Surrogate-model predictions

Crystal & Functional & Remark & Work of separation [J/m²] \\
\hline
monoclinic MnPS3(001) with a β-DyH2(111) overlayer & ML-r²SCAN+rVV10 & this method failed a lab check: work of separation & 1.25 \\
Ag(001) on B-ended W2B(001) (CuAl2 structure) & ML-r²SCAN+rVV10 & this method has passed no lab check, and failed one on pairs that react & 2.38 \\
orthorhombic perovskite KNbO3(010) with a cubic InP(110) overlayer & ML-r²SCAN+rVV10 & - & 0.93 \\
Pmc21 AlInN2(110) [wurtzite (10-10)] on I41/a BaMoO4(101) & ML-r²SCAN+rVV10 & - & 1.11 \\
hexagonal AlN(10-10) with a cuprite Cu2O(111) overlayer & ML-r²SCAN+rVV10 & - & 2.6 \\
tetragonal CuAu(001) with a cubic Cu3Au(111) overlayer & ML-r²SCAN+rVV10 & - & 3.15 \\
hexagonal Dy(0001) with a hexagonal Ti2GaC(0001) overlayer & ML-r²SCAN+rVV10 & - & 3.15 \\
cubic PbSe(100) with a cubic Co2MnGa(100) overlayer & ML-r²SCAN+rVV10 & this method failed a lab check: work of separation & 1.73 \\
body-centered cubic Ta(100) with a hexagonal SrAg5(10-10) overlayer & ML-r²SCAN+rVV10 & - & 2.93 \\
rhombohedral InF3(10-14) with a tetragonal Ba3SiO5(112) overlayer & ML-r²SCAN+rVV10 & - & 1.25 \\
orthorhombic PdP2O6(010) with an inverse perovskite Ti3AlN(100) overlayer & ML-r²SCAN+rVV10 & this method failed a lab check: work of separation & 1.64 \\
monoclinic YNbO4(010) with a 3C-Ag(111) overlayer & ML-r²SCAN+rVV10 & this method failed a lab check: work of separation & 0.51 \\
hexagonal PrBr3(11-20) with a tetragonal BAsO4(100) overlayer & ML-r²SCAN+rVV10 & - & 0.26 \\
MoN-terminated δ-MoN-structured MoN(11−20) with a Ce(111) overlayer & ML-r²SCAN+rVV10 & this method has passed no lab check, and failed one on pairs that react & 3.52 \\
MgCu2-type ScNi2(100) with a hexagonal NbAu2(10-11) overlayer & ML-r²SCAN+rVV10 & - & 3.46 \\
rhombohedral CsICl2(10-11) with a trigonal HfTe2(0001) overlayer & ML-r²SCAN+rVV10 & this method failed a lab check: work of separation & 0.19 \\
cubic Ge(110) with a body-centered cubic V(110) overlayer & ML-r²SCAN+rVV10 & this method failed a lab check: work of separation & 3.48 \\
Os(0001) on Mo2N(101) (anti-anatase structure) & ML-r²SCAN+rVV10 & this method has passed no lab check, and failed one on pairs that react & 4.53 \\
I4/mmm Gd2BiO2(103) on P6/mmm ThIr5(10-10) & ML-r²SCAN+rVV10 & - & 2.34 \\
cubic Nb3Pt(111) with a face-centered cubic Au(111) overlayer & ML-r²SCAN+rVV10 & - & 3.61 \\
cubic Sc3InN(100) with a tetragonal HfH2(112) overlayer & ML-r²SCAN+rVV10 & - & 2.71 \\
monoclinic Ba2Bi2O5(011) with a CsCl-type VTc(110) overlayer & ML-r²SCAN+rVV10 & this method failed a lab check: work of separation & 1.83 \\
hexagonal InGaO3(0001) with a tetragonal TiAl(001) overlayer & ML-r²SCAN+rVV10 & this method failed a lab check: work of separation & 3.89 \\
Pnma MoGe2(001) on Im-3m Na(100) & ML-r²SCAN+rVV10 & - & 1.56 \\